According to ML-r2SCAN+rVV10, InSe(0001) (P6_3/mmc) covered by Cr2O3(01-12) (remark: this method failed a lab check) has a work of separation of 0.40 J/m^2.

At the ML-r2SCAN+rVV10 level, SrSn2As2(0001) covered by NiSb2(010) (remark: this method failed a lab check) shows a work of separation of 0.57 J/m^2.

At the ML-r2SCAN+rVV10 level, LaRhO3(001) covered by Ba4Ta2O9(10-10) (remark: this method failed a lab check) shows a work of separation of 1.03 J/m^2.

At the ML-r2SCAN+rVV10 level, CaF2(110) covered by SrO(100) (remark: this method failed a lab check) shows a work of separation of 0.77 J/m^2.